Machine-learning estimates, not calculations

Q: What does ML-predicted r2SCAN+rVV10 give for monoclinic Ni₃Sn₄ (100) on rhombohedral NiS (101̄1)?
A: The work of interfacial separation is 2.4 J/m².

Q: What does ML-predicted r2SCAN+rVV10 give for P212121 KAs(010) on I41/amd HfSiO4(100)?
A: The work of interfacial separation is 0.55 J/m².

Q: What does ML-predicted r2SCAN+rVV10 give for bcc Mo (100) on bcc W (111)?
A: The work of interfacial separation is 5.7 J/m².

Q: What does ML-predicted r2SCAN+rVV10 give for cubic Nb₃Pt (100) on fcc Cu (111)?
A: The work of interfacial separation is 3.78 J/m².

Task: estimate the ML-predicted r2SCAN+rVV10 result for Fm-3m DyH2(110) on Pm-3n Nb3Sn(110).
Answer: work of interfacial separation 2.45 J/m²

Q: What does ML-predicted r2SCAN+rVV10 give for cubic TiW (110) [bcc (110)] on orthorhombic Pd₂B (110)?
A: The work of interfacial separation is 3.74 J/m².

Q: What does ML-predicted r2SCAN+rVV10 give for Cu(001) on LaInO3(001) (orthorhombic perovskite structure) (remark: this method failed a lab check: a work of adhesion's change between two substrates)?
A: The work of separation (WoS) is 1.52 J/m².

Q: What does ML-predicted r2SCAN+rVV10 give for β-W (100) on cubic CaS (100) (remark: this method failed a lab check: work of separation)?
A: The work of interfacial separation is 1.36 J/m².

Task: estimate the ML-predicted r2SCAN+rVV10 result for P63/mmc Lu(10-11) on Pmn21 WTe2(001).
Answer: work of interfacial separation 1.96 J/m²

Task: estimate the ML-predicted r2SCAN+rVV10 result for Fm-3m ZrC(100) on P-3m1 CaMg2Sb2(0001) (remark: this method failed a lab check: work of separation).
Answer: work of interfacial separation 0.96 J/m²

Q: What does ML-predicted r2SCAN+rVV10 give for Fm-3m Xe(100) on Cmcm Sr2Ta2O7(010)?
A: The work of interfacial separation is 0.16 J/m².

Task: estimate the ML-predicted r2SCAN+rVV10 result for tetragonal ZrAl₃ (001) on tetragonal Hf₂Si (211).
Answer: work of interfacial separation 3.06 J/m²